Approximate values from a learned model for materials that may not exist (not first-principles results):

- wurtzite-stannite CdCu2SiS4, (0 1 0) surface: ML-r²SCAN+rVV10 surface energy 0.37 J/m^2
- film of bcc Nb(110) on wurtz-stannite AgCd2GaS4(100): ML-r²SCAN+rVV10 with HSE06 band edges (remark: this method failed a lab check) electron Schottky barrier 0.18 eV
- glassy Y-Al-Li-O (cation ratio Y:Al:Li = 56:25:19): ML-r²SCAN+rVV10 (remark: a learned potential made the glass) density (d) 4.33 g cm⁻³
- SbZn (P42/mmc), (111) surface: ML-r2SCAN meta-GGA workfunction 4.65 eV
- AlTlO2 (R-3m, #166), (0001) surface: ML-r2SCAN meta-GGA surface energy 0.23 J/m^2
- BaGa(PO4)2 (C2/m): ML-r2SCAN meta-GGA ΔEf -2.47 eV per atom
- Ru2Mg3Sr2 (C2/m, #12): ML-r2SCAN meta-GGA plasma frequency ωp 2.83 eV
- Be2AuMn2 (P4/mbm, #127), (1 1 1) surface: ML-DFT (PBEsol) surface energy 2.46 J/m^2
- Be31La2Si2 (P-3, #147): ML-r2SCAN meta-GGA plasma frequency ωp 3.28 eV
- amorphous Zr44Sn15Ta27Se14: ML-r²SCAN+rVV10 (remark: a learned potential made the glass) elastic modulus 100 GPa
- DyNGa (P63mc): ML-DFT (PBEsol) electrical resistivity at 300 K 30.4 micro-ohm cm
- Pt2Ga3/InGaAs2(110) Schottky junction: ML-r²SCAN with HSE06 band edges (remark: this method failed a lab check) electron Schottky barrier 0.03 eV